These calculated values have been blurred a little, so none is exact

The nearest-neighbour configuration of an empty W lattice site and a single O atom replacing S in tungstenite (WS2) (space group P63/mmc) was studied in approximate HSE06, where its E(-1/-2) − E_VBM equals 0.45 eV.